| crystal | space group | case | method | VBM depth below vacuum [eV] |
|---|---|---|---|---|
| Ba₂Pb₂YCu₃O₈ | P222₁ | (100)-oriented surface, from the bulk band edges | ML-DFT (r2SCAN) | 4.03 |
| Na₂LiZn₂F₇ | P4̄2₁m | (110)-oriented surface, from the bulk band edges | ML-hybrid DFT (HSE06) | 8.79 |